Estimated by a model fitted to DFT

{"formula": "R-3m PdCoO2(01-15) on I4/m Nb5Se4(100)", "xc": "surrogate r2SCAN+rVV10", "interface separation energy [J/m²]": 1.4}
{"formula": "NiMnSb(111)/BaWO4(112) stack", "xc": "surrogate r2SCAN+rVV10", "remark": "this method failed a lab check: work of separation", "interface separation energy [J/m²]": 1.28}
{"formula": "CoPt(100)/LaPt2(111) stack", "xc": "surrogate r2SCAN+rVV10", "interface separation energy [J/m²]": 3.73}
{"formula": "WSi2(001)/K2Pt(111) stack", "xc": "surrogate r2SCAN+rVV10", "remark": "this method failed a lab check: work of separation", "interface separation energy [J/m²]": 1.91}
{"formula": "WN(10-10)/TaIr3(100) stack", "xc": "surrogate r2SCAN+rVV10", "interface separation energy [J/m²]": 3.63}
{"formula": "La2O2Te(102)/K2MgH4(001) stack", "xc": "surrogate r2SCAN+rVV10", "interface separation energy [J/m²]": 0.4}
{"formula": "Y2SiO5(10-1)/AgScO2(01-12) stack", "xc": "surrogate r2SCAN+rVV10", "interface separation energy [J/m²]": 1.14}
{"formula": "Y5Ge3(10-10)/BPO4(100) stack", "xc": "surrogate r2SCAN+rVV10", "remark": "this method failed a lab check: work of separation", "interface separation energy [J/m²]": 1.35}
{"formula": "P4/mbm Nb3Si2(110) on C2/m TaSb2(10-1)", "xc": "surrogate r2SCAN+rVV10", "interface separation energy [J/m²]": 3.2}
{"formula": "Pbca ZnSb(100) on R-3m NaLuS2(10-14)", "xc": "surrogate r2SCAN+rVV10", "interface separation energy [J/m²]": 0.34}
{"formula": "Fd-3m YNi2(111) on P6/mmm SrAg5(0001)", "xc": "surrogate r2SCAN+rVV10", "interface separation energy [J/m²]": 2.35}
{"formula": "PdCu3(100)/SiO2(001) (P4_12_12) stack", "xc": "surrogate r2SCAN+rVV10", "remark": "this method failed a lab check: work of separation", "interface separation energy [J/m²]": 1.69}